melt-quenched amorphous Sr–Si–Ta–O–N (20.6 at.% Sr, 15.3 at.% Si, 5.4 at.% Ta, 47 at.% O and 11.7 at.% N) by ML-r2SCAN (remark: a learned potential made the glass) -> estimated Eg (with band tails) 3.22 eV
rhombohedral ordered MgBr0.5Cl1.5 [R-3m, no. 166], substitutional S impurity at the Cl site by ML-r2SCAN+rVV10 with HSE06 band edges (remark: further charges may be stable) -> (+/0) level relative to the valence band maximum 1.26 eV
InAs covered by amorphous AlP0.14O1.29 by ML-r2SCAN with hybrid band edges (remark: a learned potential made the glass; this method failed a lab check) -> conduction band offset (Al1O1.29P0.14 relative to InAs) 3.67 eV
monoclinic Zn2GaAl8 [C2/m, no. 12] by ML-r2SCAN -> incompressibility 86 GPa